Estimates, from a fitted model

Table. ML-estimated bandgap [eV].
Cu₃La₆Se₁₀ 1.7
Ag₃B₆BrO₁₀ 3.8
Pt₀.₉Cd₀.₁O 0.77
Ag3AsS13Mo3 1.6
SrGdCeSe3 1.3
EuIn₀.₀₄Ga₁.₉₆Te₄ 1.2
MoO₁.₅₆Se₀.₄₄ 1.4
Cc BaAgB3O6 3.4
In₀.₉₅Ga₀.₀₅Ag₁.₇₅Sb₅.₇₅Se₁₁ 1.0
Sb₅BrO₇ 2.9
Cs₀.₉₉K₀.₀₁DyZnO₃ 4.4
In₁.₇Cu₀.₂₁S₂.₇₉ 1.6
Pr3ClO13F7 3.7
K₂SnAs₁.₉₂I₀.₀₈S₆ 1.9
AgGa₀.₈In₀.₂Te₂ (I4̄2d, #122) 1.2
SnTiS₃ (R3̄, #148) 0.70
Cd₅MgS₆ 2.8
Ca3AlCNBr2 2.4
Dy₀.₉₅Ho₀.₀₅Br₃ 4.8
BiOBr0.95Cl0.05 2.8
Rb₃AsSe₀.₀₅S₃.₉₅ 2.8
Cs₃Cl₃O₂F₁₀ 4.7
Ge₂PbTe₄ (R3̄m, #166) 0.45
SnHgAg₂S₄ 1.4
Zr₂Se₅ 1.0
SrBa₅Te₆ 3.1
SrSbO₂N 2.5
Cu₂Zn₀.₂₇Cd₀.₇₃SnS₄ 1.4
ZrS₀.₁₆Se₁.₈₄ 1.1
AgCu₂AsS₄ (P4̄2m, #111) 1.3
Ta₀.₄₂Hf₀.₅N₀.₅₈O₁.₅ 2.4
Ba₀.₂₅Sr₀.₇₅O 4.8